# Approximate values from a learned model for possibly hypothetical materials

Compound; Theory; Remark; Formation energy [eV/atom]
melt-quenched amorphous Si–Ta–Y–O (22.2 at.% Si, 8.4 at.% Ta, 1.6 at.% Y and 67.8 at.% O); ML-r²SCAN; a learned potential made the glass; -2.97
melt-quenched amorphous La–Ti–Si–O (23.5 at.% La, 8.6 at.% Ti, 5.2 at.% Si and 62.8 at.% O); ML-r²SCAN; a learned potential made the glass; -3.44
amorphous Si87Y13 oxynitride with 9% N; ML-r²SCAN; a learned potential made the glass; -2.81
melt-quenched amorphous GeSiTe (atomic ratio Ge:Si:Te = 16:25:59); ML-r2SCAN+D3; a learned potential made the glass; 0.04
melt-quenched amorphous SbTeSe (atomic ratio Sb:Te:Se = 29:52:19); ML-r2SCAN+D3; a learned potential made the glass; -0.03
amorphous As30Te35Si35; ML-r2SCAN+D3; a learned potential made the glass; 0.04
melt-quenched amorphous GeSiSbTe (atomic ratio Ge:Si:Sb:Te = 8:6:44:42); ML-r2SCAN+D3; a learned potential made the glass; 0.05
melt-quenched amorphous Si–Y–Sc–O–N (25.5 at.% Si, 10.8 at.% Y, 2.3 at.% Sc, 43 at.% O and 18.4 at.% N); ML-r²SCAN; a learned potential made the glass; -2.60
melt-quenched amorphous GaAs (atomic ratio Ga:As = 42:58); ML-r2SCAN+D3; a learned potential made the glass; -0.40
melt-quenched amorphous Si–Sr–Mg–O (16.3 at.% Si, 14.6 at.% Sr, 10.9 at.% Mg and 58.2 at.% O); ML-r²SCAN; a learned potential made the glass; -3.10
melt-quenched amorphous Ta–Si–Mg–O–N (16 at.% Ta, 15.6 at.% Si, 3.9 at.% Mg, 43.2 at.% O and 21.3 at.% N); ML-r²SCAN; a learned potential made the glass; -2.22
amorphous Ge22Sb16Te62; ML-r2SCAN+D3; a learned potential made the glass; 0.03
melt-quenched amorphous Si–Sr–O–N (31.8 at.% Si, 6.5 at.% Sr, 45.1 at.% O and 16.7 at.% N); ML-r²SCAN; a learned potential made the glass; -2.42
melt-quenched amorphous Sn–Y–La–O–N (24.8 at.% Sn, 7.8 at.% Y, 4.4 at.% La, 52.9 at.% O and 10.1 at.% N); ML-r²SCAN; a learned potential made the glass; -2.12
melt-quenched amorphous Si–La–Sc–Al–O–N (28.3 at.% Si, 4.2 at.% La, 3.4 at.% Sc, 2.3 at.% Al, 42.7 at.% O and 19.2 at.% N); ML-r²SCAN; a learned potential made the glass; -2.44
melt-quenched amorphous Te–Al–Ti–O (22.8 at.% Te, 10.5 at.% Al, 1.8 at.% Ti and 64.9 at.% O); ML-r²SCAN; a learned potential made the glass; -1.97
melt-quenched amorphous Al–Sr–Si–Ti–O (18.3 at.% Al, 9.9 at.% Sr, 7.5 at.% Si, 4 at.% Ti and 60.3 at.% O); ML-r²SCAN; a learned potential made the glass; -3.18
melt-quenched amorphous Si–Al–Sc–O (23 at.% Si, 6.7 at.% Al, 5.7 at.% Sc and 64.6 at.% O); ML-r²SCAN; a learned potential made the glass; -3.05
melt-quenched amorphous Si–La–Sr–O (16 at.% Si, 15.6 at.% La, 6.5 at.% Sr and 61.9 at.% O); ML-r²SCAN; a learned potential made the glass; -3.37
melt-quenched amorphous SiAsSeS (atomic ratio Si:As:Se:S = 11:17:50:22); ML-r2SCAN+D3; a learned potential made the glass; -0.16
melt-quenched amorphous Si–Y–O–N (33.4 at.% Si, 4.6 at.% Y, 39.1 at.% O and 23 at.% N); ML-r²SCAN; a learned potential made the glass; -2.23
melt-quenched amorphous GeTeSe (atomic ratio Ge:Te:Se = 35:19:46); ML-r2SCAN+D3; a learned potential made the glass; -0.10
amorphous Sr65Sb35 oxynitride with 16% N; ML-r²SCAN; a learned potential made the glass; -2.29
melt-quenched amorphous GeSiTe (atomic ratio Ge:Si:Te = 30:12:58); ML-r2SCAN+D3; a learned potential made the glass; 0.05
melt-quenched amorphous GaSbTeSe (atomic ratio Ga:Sb:Te:Se = 13:12:9:66); ML-r2SCAN+D3; a learned potential made the glass; -0.19
melt-quenched amorphous Si–Ta–Y–O–N (17 at.% Si, 14.1 at.% Ta, 5.1 at.% Y, 38.3 at.% O and 25.6 at.% N); ML-r²SCAN; a learned potential made the glass; -2.21
melt-quenched amorphous Si–Y–O–N (26.5 at.% Si, 13 at.% Y, 36.3 at.% O and 24.2 at.% N); ML-r²SCAN; a learned potential made the glass; -2.41
melt-quenched amorphous Al–Mg–O–N (30.9 at.% Al, 15.2 at.% Mg, 38.2 at.% O and 15.6 at.% N); ML-r²SCAN; a learned potential made the glass; -2.42
melt-quenched amorphous Si–Al–Mg–O (18.6 at.% Si, 11.4 at.% Al, 8 at.% Mg and 62.1 at.% O); ML-r²SCAN; a learned potential made the glass; -2.98
amorphous Sb15Se77S8; ML-r2SCAN+D3; a learned potential made the glass; 0.02
amorphous Se67La25Y8 oxynitride with 6% N; ML-r²SCAN; a learned potential made the glass; -2.10
melt-quenched amorphous Al–Si–Y–O (18 at.% Al, 15.8 at.% Si, 2.9 at.% Y and 63.2 at.% O); ML-r²SCAN; a learned potential made the glass; -3.08